Machine-learning estimates, not calculations

[estimated r2SCAN+rVV10] hexagonal MgB2(10-10) on a cubic HfRu(110) substrate: work of separation = 4.51 J/m²